Machine-learning estimates, not calculations

Q: What does ML-r²SCAN+rVV10 give for Pm-3m NdHg(111) on Pbcn W2C(010)?
A: The work of separation W_sep is 3.5 J/m².

Q: What does ML-r²SCAN+rVV10 give for the P4/mbm V3B2 (110)/Im-3m W (110) interface?
A: The work of separation W_sep is 5.67 J/m².

Q: What does ML-r²SCAN+rVV10 give for Pm-3m TiTc(111) on Fm-3m YH2(111)?
A: The work of separation W_sep is 2.5 J/m².

Q: What does ML-r²SCAN+rVV10 give for I4/mcm Zr2Ni(110) on P-4m2 Si3Ge(210) [diamond structure (310)] (remark: this method failed a lab check: work of separation)?
A: The work of separation W_sep is 3.86 J/m².

Task: estimate the ML-r²SCAN+rVV10 result for I41/amd WB(112) on I41/amd YSi2(001).
Answer: work of separation W_sep 2.8 J/m²

Q: What does ML-r²SCAN+rVV10 give for the P6/mmm YCo5 (10-10)/Pmn2_1 Cu2HgSiS4 (010) interface (remark: this method failed a lab check: work of separation)?
A: The work of separation W_sep is 1.74 J/m².

Task: estimate the ML-r²SCAN+rVV10 result for the Fm-3m Ag (111)/R-3 MgPSe3 (0001) interface (remark: this method failed a lab check: work of separation).
Answer: work of separation W_sep 0.58 J/m²

Task: estimate the ML-r²SCAN+rVV10 result for P-6m2 MoP(0001) on Pnma YScO3(110) (remark: this method failed a lab check: work of separation).
Answer: work of separation W_sep 1.84 J/m²

Task: estimate the ML-r²SCAN+rVV10 result for the Fm-3m Th (111)/Pm-3m Ti3InN (100) interface.
Answer: work of separation W_sep 2.78 J/m²

Q: What does ML-r²SCAN+rVV10 give for Fm-3m GeTe(100) on P-62m CaAgP(10-10)?
A: The work of separation W_sep is 1.28 J/m².

Q: What does ML-r²SCAN+rVV10 give for the Pmmn Ag3Sn (001)/P6_3/mmc Os (10-11) interface?
A: The work of separation W_sep is 3.52 J/m².

Task: estimate the ML-r²SCAN+rVV10 result for the P6_3/mmc Ta2GaC (0001)/Fdd2 Sr3P4 (100) interface (remark: this method failed a lab check: work of separation).
Answer: work of separation W_sep 3.26 J/m²

Q: What does ML-r²SCAN+rVV10 give for the Fm-3m LaP (100)/Fm-3m BaTe (100) interface?
A: The work of separation W_sep is 0.47 J/m².

Q: What does ML-r²SCAN+rVV10 give for the I4_1/amd WB (001)/Pmmn Cu3Sn (001) interface?
A: The work of separation W_sep is 2.55 J/m².

Task: estimate the ML-r²SCAN+rVV10 result for Pnma NiGe(001) on P6/mmm ZrB2(0001).
Answer: work of separation W_sep 3.85 J/m²

Task: estimate the ML-r²SCAN+rVV10 result for the I4/mcm SrS2 (001)/R-3m NaRhO2 (10-14) interface.
Answer: work of separation W_sep 1.04 J/m²

Task: estimate the ML-r²SCAN+rVV10 result for Fm-3m VH2(110) on Pm-3m ThRh3(110).
Answer: work of separation W_sep 4.34 J/m²

Q: What does ML-r²SCAN+rVV10 give for the Pm-3m HfRu (100)/C2/m TaSb2 (20-1) interface?
A: The work of separation W_sep is 2.96 J/m².

Q: What does ML-r²SCAN+rVV10 give for the R-3m LiPb (10-11)/Fm-3m VN (100) interface?
A: The work of separation W_sep is 1.18 J/m².

Task: estimate the ML-r²SCAN+rVV10 result for the P4_2/mnm MoO2 (101)/Pm-3m ScAl3 (111) interface.
Answer: work of separation W_sep 2.75 J/m²

Task: estimate the ML-r²SCAN+rVV10 result for the Pm-3m CoAl (100)/Fm-3m Al (111) interface.
Answer: work of separation W_sep 5.73 J/m²

Q: What does ML-r²SCAN+rVV10 give for the Pnma IrSi (101)/Fm-3m LiI (100) interface (remark: this method failed a lab check: work of separation)?
A: The work of separation W_sep is 0.41 J/m².

Task: estimate the ML-r²SCAN+rVV10 result for the I4_1/amd Zr9S2 (001)/R-3m BaNiF6 (10-10) interface (remark: this method failed a lab check: work of separation).
Answer: work of separation W_sep 5.87 J/m²

Q: What does ML-r²SCAN+rVV10 give for the R-3c Ga2O3 (10-11)/R-3c AlF3 (01-12) interface?
A: The work of separation W_sep is 1.04 J/m².

Q: What does ML-r²SCAN+rVV10 give for the Fm-3m Pb (100)/R-3m RbLuO2 (0001) interface (remark: this method failed a lab check: work of separation)?
A: The work of separation W_sep is 0.37 J/m².

Task: estimate the ML-r²SCAN+rVV10 result for F-43m AlSb(110) on Pnma GdAlO3(001).
Answer: work of separation W_sep 1.13 J/m²

Q: What does ML-r²SCAN+rVV10 give for Pm-3m YAg(100) on Fm-3m KF(100) (remark: this method failed a lab check: work of separation)?
A: The work of separation W_sep is 0.86 J/m².

Task: estimate the ML-r²SCAN+rVV10 result for the I4_1/amd HfSiO4 (100)/Pna2_1 ZnCl2 (010) interface.
Answer: work of separation W_sep 0.88 J/m²

Q: What does ML-r²SCAN+rVV10 give for the P2_1/m Ir4Si5 (100)/Fm-3m Ir (111) interface?
A: The work of separation W_sep is 3.71 J/m².

Task: estimate the ML-r²SCAN+rVV10 result for P63/mmc Ti2AlC(0001) on C2/m TaAs2(20-1).
Answer: work of separation W_sep 4.35 J/m²

Task: estimate the ML-r²SCAN+rVV10 result for Pm-3m K3AuO(110) on F-43m GaP(110).
Answer: work of separation W_sep 0.58 J/m²

Q: What does ML-r²SCAN+rVV10 give for the Im-3m Nb (110)/Pnma SrNbO3 (100) interface?
A: The work of separation W_sep is 2.39 J/m².